a-Ti–Ge–Si (19 at.% Ti, 24 at.% Ge and 57 at.% Si) | ML-r2SCAN+rVV10 (remark: a learned potential made the glass) | mass per unit volume 4.4 g/cm^3
a-AlMgBSiON (19.9 at.% Al, 11.4 at.% Mg, 6.3 at.% B, 4.7 at.% Si, 53.1 at.% O and 4.6 at.% N) | ML-r2SCAN+rVV10 (remark: a learned potential made the glass) | mass per unit volume 2.8 g/cm^3
W–Sn metallic glass (87 at.% W and 13 at.% Sn) | ML-r2SCAN+rVV10 (remark: a learned potential made the glass) | mass per unit volume 16.3 g/cm^3
a-Ti-Hf-Ge-O (cation ratio Ti:Hf:Ge = 85:12:3) | ML-r2SCAN+rVV10 (remark: a learned potential made the glass) | mass per unit volume 4.7 g/cm^3
amorphous barium hafnium oxide (Hf/(Ba+Hf) = 0.08) | ML-r2SCAN+rVV10 (remark: a learned potential made the glass) | mass per unit volume 5.7 g/cm^3
a-Ca–Si–S (38 at.% Ca, 3 at.% Si and 59 at.% S) | ML-r2SCAN+rVV10 (remark: a learned potential made the glass) | mass per unit volume 2.8 g/cm^3
a-As–Sb–Se–S (14 at.% As, 23 at.% Sb, 32 at.% Se and 31 at.% S) | ML-r2SCAN+rVV10 (remark: a learned potential made the glass) | mass per unit volume 4.3 g/cm^3
amorphous Mg33Al29Se38 | ML-r2SCAN+rVV10 (remark: a learned potential made the glass) | mass per unit volume 3.2 g/cm^3
amorphous Ta65Ti31Zr4 oxide | ML-r2SCAN+rVV10 (remark: a learned potential made the glass) | mass per unit volume 6.6 g/cm^3
a-Sn–Ge–Te–Se (13 at.% Sn, 17 at.% Ge, 52 at.% Te and 18 at.% Se) | ML-r2SCAN+rVV10 (remark: a learned potential made the glass) | mass per unit volume 5.4 g/cm^3
a-SiMgON (31.4 at.% Si, 6 at.% Mg, 50.1 at.% O and 12.5 at.% N) | ML-r2SCAN+rVV10 (remark: a learned potential made the glass) | mass per unit volume 2.6 g/cm^3
a-Lu–Ge–As (35 at.% Lu, 26 at.% Ge and 39 at.% As) | ML-r2SCAN+rVV10 (remark: a learned potential made the glass) | mass per unit volume 8.2 g/cm^3
Ni–Ga–Sr metallic glass (51 at.% Ni, 27 at.% Ga and 22 at.% Sr) | ML-r2SCAN (remark: a learned potential made the glass) | mass per unit volume 6.0 g/cm^3
amorphous zirconium silicon lanthanum oxide (Si/(Zr+Si+La) = 0.38, La/(Zr+Si+La) = 0.23) | ML-r2SCAN+rVV10 (remark: a learned potential made the glass) | mass per unit volume 4.6 g/cm^3
amorphous tin aluminum zinc oxide (Al/(Sn+Al+Zn) = 0.26, Zn/(Sn+Al+Zn) = 0.07) | ML-r2SCAN+rVV10 (remark: a learned potential made the glass) | mass per unit volume 5.9 g/cm^3
amorphous B90La5Y5 oxynitride with 32% N | ML-r2SCAN+rVV10 (remark: a learned potential made the glass) | mass per unit volume 2.6 g/cm^3
a-Mg–Ge–Sb–Te (5 at.% Mg, 45 at.% Ge, 7 at.% Sb and 43 at.% Te) | ML-r2SCAN+rVV10 (remark: a learned potential made the glass) | mass per unit volume 5.4 g/cm^3
amorphous indium hafnium tungsten oxide (Hf/(In+Hf+W) = 0.05, W/(In+Hf+W) = 0.03) | ML-r2SCAN+rVV10 (remark: a learned potential made the glass) | mass per unit volume 7.1 g/cm^3
amorphous Hf52Si30Ba18 oxide | ML-r2SCAN+rVV10 (remark: a learned potential made the glass) | mass per unit volume 6.4 g/cm^3
a-Nb–Te–Se (17 at.% Nb, 57 at.% Te and 26 at.% Se) | ML-r2SCAN+rVV10 (remark: a learned potential made the glass) | mass per unit volume 5.3 g/cm^3
a-W–N (78 at.% W and 22 at.% N) | ML-r2SCAN (remark: a learned potential made the glass) | mass per unit volume 16.6 g/cm^3
a-SiPON (35.2 at.% Si, 5.3 at.% P, 11.3 at.% O and 48.2 at.% N) | ML-r2SCAN+rVV10 (remark: a learned potential made the glass) | mass per unit volume 3.0 g/cm^3
amorphous Ge46Te23S15Se16 | ML-r2SCAN+rVV10 (remark: a learned potential made the glass) | mass per unit volume 4.8 g/cm^3
a-SiAlNbON (23.6 at.% Si, 8.5 at.% Al, 6.6 at.% Nb, 31.3 at.% O and 30.1 at.% N) | ML-r2SCAN+rVV10 (remark: a learned potential made the glass) | mass per unit volume 3.4 g/cm^3